Within ML-r2SCAN+rVV10, GaN(0001)A [P6_3mc] on AgCd2GaS4(110) [Pmn2_1], coincidence cell 2 (remark: this method failed a lab check) is found to have a work of separation of 1.43 J/m².
F-43m ZnTe(100) on Fm-3m Ni(111) was studied in ML-r2SCAN+rVV10 (remark: this method failed a lab check), where its work of separation equals 1.96 J/m².
P4/mmm CoPt(001) on Fm-3m NaCl(100) was studied in ML-r2SCAN+rVV10 (remark: this method failed a lab check), where its work of separation equals 0.51 J/m².
Imm2 SrSi6N8(010) on P6/mmm TaB2(0001) was studied in ML-r2SCAN+rVV10 (remark: this method failed a lab check), where its work of separation equals 3.22 J/m².
Within ML-r2SCAN+rVV10, R-3 ZnSnF6(01-12) on I41/amd ZrSiO4(100) (remark: this method failed a lab check) is found to have a work of separation of 0.97 J/m².
Within ML-r2SCAN+rVV10, NaF(100) [Fm-3m] on GeS(100) [Pnma] (remark: this method failed a lab check) is found to have a work of separation of 0.27 J/m².
Within ML-r2SCAN+rVV10, Im-3m Ta(100) on Im-3 IrP3(100) (remark: this method failed a lab check) is found to have a work of separation of 4.41 J/m².
Within ML-r2SCAN+rVV10, Fm-3m TiC(100) on F-43m AlAs(110) (remark: this method failed a lab check) is found to have a work of separation of 0.98 J/m².
Within ML-r2SCAN+rVV10, CaCO3(10-14) [R-3c] on Ga2O3(01-12) [R-3c] (remark: this method failed a lab check) is found to have a work of separation of 1.12 J/m².
Within ML-r2SCAN+rVV10, In4Sn3O12(001) [P-1] on BN(100) [F-43m] (remark: this method failed a lab check) is found to have a work of separation of 3.15 J/m².
Within ML-r2SCAN+rVV10, HgCdTe2(100) [P-4m2] [zincblende (110)] on C(110) [Fd-3m] (remark: this method failed a lab check) is found to have a work of separation of 1.46 J/m².
Within ML-r2SCAN+rVV10, ZrSi2(001) [Cmcm] on Sr2Sn(100) [Pnma] (remark: this method failed a lab check) is found to have a work of separation of 1.19 J/m².